the C40-type TaSi2 (10−11)/Rh (001) interface was studied in ML-r²SCAN+rVV10 (remark: this method failed a lab check), where its ideal work of separation (W_sep) equals 5.10 J/m2.